ML-r2SCAN meta-GGA gives Ca2RuIn (#12) an E_coh of 3.44 eV/atom.

ML-r2SCAN meta-GGA predicts that Sc9V4Cr2Rh9 (#123) has an E_coh of 5.25 eV/atom.

ML-r2SCAN meta-GGA gives CsTlAg2F6 (R3) an E_coh of 3.23 eV/atom.

ML-r2SCAN meta-GGA predicts that Ca5ZnSn3 (#193) has an E_coh of 2.99 eV/atom.

ML-r²SCAN+rVV10 gives PbY3Se3F2 (#160) an E_coh of 5.37 eV/atom.

ML-r2SCAN meta-GGA gives Co2Cu3Ag2Ge5Rh3Se20 (#74) an E_coh of 3.60 eV/atom.

ML-r²SCAN+rVV10 gives Y2Cd2Se5 (#139) an E_coh of 4.14 eV/atom.

ML-r²SCAN+rVV10 gives Ca4ZnSe5 (#160) an E_coh of 4.19 eV/atom.

ML-r2SCAN meta-GGA predicts that Y3Zn12In6Cu2Ge2 (#38) has an E_coh of 2.66 eV/atom.

ML-r²SCAN+rVV10 predicts that YTiSb (#139) has an E_coh of 4.93 eV/atom.

ML-r2SCAN meta-GGA gives BaRh2S4 (#227) an E_coh of 4.56 eV/atom.

ML-r²SCAN+rVV10 gives Li2CeScTe4 (#10) an E_coh of 4.17 eV/atom.

ML-r2SCAN meta-GGA gives Ga6Al2Te (#71) an E_coh of 2.85 eV/atom.

ML-r2SCAN meta-GGA predicts that Ca5Rh4Pd (P4/mmm) has an E_coh of 4.00 eV/atom.

ML-r2SCAN meta-GGA gives YIn2Ga (#62) an E_coh of 3.40 eV/atom.

ML-r2SCAN meta-GGA gives CoSn6Ga (#123) an E_coh of 3.17 eV/atom.

ML-r2SCAN meta-GGA gives Au7InSn2 (I4/mmm) an E_coh of 3.35 eV/atom.

ML-r²SCAN+rVV10 predicts that Ca5Sb2O2 (#9) has an E_coh of 4.59 eV/atom.

ML-r2SCAN meta-GGA predicts that Ba8La4Cu12O27 (#12) has an E_coh of 5.13 eV/atom.

ML-r2SCAN meta-GGA gives TaTm3N (#129) an E_coh of 5.92 eV/atom.

ML-r2SCAN meta-GGA predicts that CsSrFeRu3P4 (#25) has an E_coh of 4.77 eV/atom.

ML-r2SCAN meta-GGA gives CH3I (Pnma) an E_coh of 3.20 eV/atom.

ML-r²SCAN+rVV10 gives KInBIr2 (#71) an E_coh of 5.17 eV/atom.

ML-r²SCAN+rVV10 predicts that Bi2O3F (#224) has an E_coh of 3.74 eV/atom.

ML-r2SCAN meta-GGA predicts that Sc8C3P2 (#12) has an E_coh of 5.65 eV/atom.

ML-r²SCAN+rVV10 gives Ag(RhF6)2 (#164) an E_coh of 3.24 eV/atom.

ML-r2SCAN meta-GGA predicts that MgSc8InPd5Rh5 (#8) has an E_coh of 5.10 eV/atom.

ML-r²SCAN+rVV10 gives SbSn5 (#191) an E_coh of 3.28 eV/atom.

ML-r2SCAN meta-GGA predicts that La2SnRh4Se11 (#107) has an E_coh of 4.37 eV/atom.

ML-r2SCAN meta-GGA gives CeB6 (Pm-3m) an E_coh of 6.52 eV/atom.

ML-r2SCAN meta-GGA gives La8Ni2C (#12) an E_coh of 4.50 eV/atom.

ML-r²SCAN+rVV10 gives Rb3HClF (#11) an E_coh of 2.96 eV/atom.